Properties predicted by machine learning for real and hypothetical materials.

We ran ML-r²SCAN with HSE06 band edges on the F_O defect in Ba4Ti3O10 [Fmm2] (remark: further charges may be stable) and found that its (+/0) CTL above the VBM is 3.54 eV. When the Fe_Al defect in Mg3Al2Sb4 [C2/c] is calculated with ML-r²SCAN with HSE06 band edges (remark: further charges may be stable), the (+/0) CTL above the VBM is 0.01 eV. We ran ML-r²SCAN+rVV10 with HSE06 band edges on the S_i defect in PrHo3S6 [P21/m] (remark: further charges may be stable; 4f levels left out) and found that its (+/0) CTL above the VBM is 0.36 eV. When the Zr_Pr defect in Na5Pr4Si4O16F [I-4] is calculated with ML-r²SCAN with HSE06 band edges (remark: further charges may be stable; 4f levels left out), the (+/0) CTL above the VBM is 5.28 eV.